# Approximate values from a learned model for known or invented materials (not first-principles results)

GaTiSbO6 [P42nm] was studied in ML-r2SCAN+U, where its hole mass (in the ab plane) equals 1.66 m_e.

dysprosium vanadium plutonium oxide (DyVPuO6) [P312] was studied in ML-r2SCAN+U, where its hole mass (in the ab plane) equals 4.4 m_e.

Within ML-r2SCAN meta-GGA, AgHfNH2S2 [I-42d] is found to have a hole mass (in the ab plane) of 1.58 m_e.

Rb2SnCl2Br4 [I4/m] was studied in ML-r2SCAN+rVV10, where its hole mass (in the ab plane) equals 1.95 m_e.

Within ML-r2SCAN meta-GGA, SmAl(PO4)2 [I-4m2] is found to have a hole mass (in the ab plane) of 2.46 m_e.

TbAl3(LaO3)4 [R32] was studied in ML-r2SCAN meta-GGA, where its hole mass (in the ab plane) equals 2.49 m_e.

Within ML-r2SCAN+rVV10, rubidium actinium selenide (RbAcSe2) [R-3m] is found to have a hole mass (in the ab plane) of 1.06 m_e.

Within ML-r2SCAN+rVV10, OsTh3Se2S6 [P-6m2] is found to have a hole mass (in the ab plane) of 2.24 m_e.

Tl2MgIBrCl2 [I4mm] was studied in ML-r2SCAN+rVV10, where its hole mass (in the ab plane) equals 0.81 m_e.

Sr6Y3Mn3Cl10O5 [R-3] was studied in ML-r2SCAN+U, where its hole mass (in the ab plane) equals 16.1 m_e.

lead cerium tantalum oxide (PbCeTa2O8) [I-4m2] was studied in ML-r2SCAN meta-GGA, where its hole mass (in the ab plane) equals 0.88 m_e.

Within ML-r2SCAN meta-GGA, Pu2OSeF2 [P63/m] is found to have a hole mass (in the ab plane) of 26.5 m_e.

Within ML-r2SCAN meta-GGA, KCdP3O9 [P-6c2] is found to have a hole mass (in the ab plane) of 7.8 m_e.

SrNa2GeS4 [I-42m] was studied in ML-r2SCAN meta-GGA, where its hole mass (in the ab plane) equals 1.15 m_e.

Within ML-r2SCAN+U, nickel cobalt oxide (Ni2CoO3) [P63/mmc] is found to have a hole mass (in the ab plane) of 3.4 m_e.

RbCdCl3 [P63/mmc] was studied in ML-r2SCAN+rVV10, where its hole mass (in the ab plane) equals 1.99 m_e.

Within ML-r2SCAN meta-GGA, GdCuFSe [P4/nmm] is found to have a hole mass (in the ab plane) of 1.18 m_e.

francium indium chloride (FrIn3Cl8) [P-3m1] was studied in ML-r2SCAN+rVV10, where its hole mass (in the ab plane) equals 4.4 m_e.

Within ML-r2SCAN meta-GGA, ZnCr2CdIn2H16 [P42nm] is found to have a hole mass (in the ab plane) of 5.1 m_e.

YPtI [P-3m1] was studied in ML-r2SCAN+rVV10, where its hole mass (in the ab plane) equals 0.87 m_e.

Within ML-r2SCAN+rVV10, strontium calcium arsenide (SrCa2As2) [P-3m1] is found to have a hole mass (in the ab plane) of 2.37 m_e.

Within ML-r2SCAN+U, strontium manganese zirconium oxide (Sr4Mn3ZrO12) [R-3m] is found to have a hole mass (in the ab plane) of 2.17 m_e.

Within ML-r2SCAN meta-GGA, ZrSb(PO4)3 [R3c] is found to have a hole mass (in the ab plane) of 5.5 m_e.

Within ML-r2SCAN meta-GGA, rubidium platinum hydride (Rb2PtH4) [P42/mnm] is found to have a hole mass (in the ab plane) of 29.8 m_e.